ML-r2SCAN with hybrid band edges gives amorphous N0.7Ge0.3O1.65 on GaN (remark: a learned potential made the glass; this method failed a lab check) an electron tunneling barrier of 2.15 eV.